Surrogate-model predictions

At the estimated HSE06 level, the Si_Hf substitutional defect in the first coordination shell of Sc on the Hf sublattice in baddeleyite-type HfO2 (remark: shallow levels aren't counted) shows a location of ε(+2/+1) above the valence band edge of 0.26 eV.
According to ML-HSE06, substitutional S on the O sublattice next to an O_i interstitial in monoclinic Ga2O3 (remark: shallow levels aren't counted) has a +4/+2 thermodynamic level below the CBM of 2.94 eV.